A fitted model's guesses for known or invented materials.

CaHg3F8 in Pm-3m, #221 by ML-r2SCAN + SOC => conduction spin splitting 0 meV
Cs2RaSrF6 in P21/c, #14 by ML-r2SCAN + SOC => conduction spin splitting 0 meV
K2Sr2US6 in C2/m, #12 by ML-r2SCAN + SOC => conduction spin splitting 0 meV
C14H4Se6 in P21/c, #14 by ML-r2SCAN + SOC => conduction spin splitting 0 meV
Al7Sb2O4F19 in R3m, #160 by ML-r2SCAN + SOC => conduction spin splitting 2 meV
C8H24InPSi2 in P-1, #2 by ML-r2SCAN + SOC => conduction spin splitting 0 meV
Cs2BaRaF6 in P21/c, #14 by ML-r2SCAN + SOC => conduction spin splitting 0 meV
N2H2O4 in Pbca by ML-r2SCAN + SOC => conduction spin splitting 0 meV
C12H15BrN2O2S in P-1, #2 by ML-r2SCAN + SOC => conduction spin splitting 0 meV
K2PCl7 in Fm-3m, #225 by ML-r2SCAN + SOC => conduction spin splitting 0 meV
Hf2Zr3Ge4O18 in Cmcm by ML-r2SCAN + SOC => conduction spin splitting 0 meV
Nd4Nb3Po3Ge2Br13 in P2/c, #13 by ML-r2SCAN + SOC => conduction spin splitting 0 meV
Na2HgGeTe4 in I-42m, #121 by ML-r2SCAN + SOC => conduction spin splitting 2 meV
Ba5Si2As6 in Pbam, #55 by ML-r2SCAN + SOC => conduction spin splitting 0 meV
MgTiN2 in Pna21, #33 by ML-r2SCAN + SOC => conduction spin splitting 0 meV
RbTlHgF6 in P312 by ML-r2SCAN + SOC => conduction spin splitting 0 meV
FrK2AsS4 in I-42m, #121 by ML-r2SCAN + SOC => conduction spin splitting 0 meV
CsBr2F7 in P21/c by ML-r2SCAN + SOC => conduction spin splitting 0 meV
MgHg2(AsO4)2 in P21/c by ML-r2SCAN + SOC => conduction spin splitting 0 meV
RbZrPS5 in C2/m by ML-r2SCAN + SOC => conduction spin splitting 0 meV
Ba3CaPa2O9 in P-3m1 by ML-r2SCAN + SOC => conduction spin splitting 0 meV
BiGaO3 in C2/m, #12 by ML-r2SCAN + SOC => conduction spin splitting 0 meV
Ca3Ge2As4 in C2/c, #15 by ML-r2SCAN + SOC => conduction spin splitting 0 meV
C6H6N2OS2 in P21, #4 by ML-r2SCAN + SOC => conduction spin splitting 0 meV
C14H17FO4 in P-1, #2 by ML-r2SCAN + SOC => conduction spin splitting 0 meV
CsRbTeF6 in P312 by ML-r2SCAN + SOC => conduction spin splitting 32 meV
Na4TeO5 in I4/m, #87 by ML-r2SCAN + SOC => conduction spin splitting 0 meV
BaCaCdN2 in Ia-3d by ML-r2SCAN + SOC => conduction spin splitting 0 meV
K2NiSiO4 in Pca21 by ML-r2SCAN + SOC => conduction spin splitting 0 meV
Ba2MgGe2O7 in P-421m by ML-r2SCAN + SOC => conduction spin splitting 0 meV
Zn3WN4 in Pmn21, #31 by ML-r2SCAN + SOC => conduction spin splitting 1 meV
ZrSe2Br2 in C2/m, #12 by ML-r2SCAN + SOC => conduction spin splitting 0 meV